Machine-learning estimates, not calculations

ML-estimated r²SCAN+rVV10 predicts that Ni2B(101) deposited on Ba3P4(010) (remark: this method failed a lab check: work of separation) has a W_sep of 2 J m-2.
ML-estimated r²SCAN+rVV10 predicts that NbAu2(10-10) deposited on Pd(111) has a W_sep of 5.1 J m-2.
ML-estimated r²SCAN+rVV10 gives TbMg(111) deposited on ZrB12(111) a W_sep of 4.2 J m-2.
ML-estimated r²SCAN+rVV10 gives GdVO4(110) deposited on cubic ZrO2(110) a W_sep of 1.3 J m-2.
ML-estimated r²SCAN+rVV10 predicts that NdSe2(100) deposited on KF(100) has a W_sep of 0.4 J m-2.
ML-estimated r²SCAN+rVV10 gives V2GaC(0001) deposited on CoGe2(201) a W_sep of 4.4 J m-2.
ML-estimated r²SCAN+rVV10 gives monoclinic BiVO4(110) deposited on LaNbO4(110) a W_sep of 1.4 J m-2.
ML-estimated r²SCAN+rVV10 gives Pd4S(001) deposited on TmAu(100) a W_sep of 4.4 J m-2.
ML-estimated r²SCAN+rVV10 gives Pm-3m YMg(110) on Pmc21 InGaN2(100) [wurtzite (11-20)] (remark: this method failed a lab check: work of separation) a W_sep of 2.6 J m-2.
ML-estimated r²SCAN+rVV10 gives Pbam Ru5Si3(010) on Pmmn RuB2(110) a W_sep of 4.6 J m-2.
ML-estimated r²SCAN+rVV10 gives Be(0001) deposited on SeO2(100) (remark: this method failed a lab check: work of separation) a W_sep of 1.4 J m-2.
ML-estimated r²SCAN+rVV10 gives K2PdCl6(110) deposited on Sr3SiO(001) a W_sep of 2 J m-2.
ML-estimated r²SCAN+rVV10 predicts that Pd(001)/orthorhombic perovskite-structured LaGaO3(010) (remark: this method failed a lab check: a work of adhesion's change between two substrates) has a W_sep of 2 J m-2.
ML-estimated r²SCAN+rVV10 predicts that ScRh3(100) deposited on WSe2(0001) (remark: this method failed a lab check: work of separation) has a W_sep of 1.5 J m-2.
ML-estimated r²SCAN+rVV10 gives LiTl(110) deposited on Ca2Ge(001) (remark: this method failed a lab check: work of separation) a W_sep of 0.9 J m-2.
ML-estimated r²SCAN+rVV10 predicts that NbO(100) deposited on KSmS2(0001) (remark: this method failed a lab check: work of separation) has a W_sep of 0.6 J m-2.
ML-estimated r²SCAN+rVV10 predicts that YGe(010) deposited on PrPt2(110) has a W_sep of 2.9 J m-2.
ML-estimated r²SCAN+rVV10 predicts that Lu(10-10) deposited on Ta3N5(110) (remark: this method failed a lab check: work of separation) has a W_sep of 3.9 J m-2.
ML-estimated r²SCAN+rVV10 gives NiAs(10-11) deposited on Fe(111) a W_sep of 3.6 J m-2.
ML-estimated r²SCAN+rVV10 gives Fm-3m HfN(100) on Imm2 Cu2GeTe3(010) a W_sep of 1.1 J m-2.
ML-estimated r²SCAN+rVV10 gives Tl(0001)/MnP-structured NiGe(210) (remark: this method has passed no lab check, and failed one on pairs that react) a W_sep of 1.4 J m-2.
ML-estimated r²SCAN+rVV10 predicts that ZrAl3(101) deposited on PrMg2(110) has a W_sep of 2.4 J m-2.
ML-estimated r²SCAN+rVV10 gives NiB(110) deposited on CaTi2O4(001) a W_sep of 2 J m-2.
ML-estimated r²SCAN+rVV10 predicts that Nb4AlC3(0001) deposited on Pb(111) has a W_sep of 2.5 J m-2.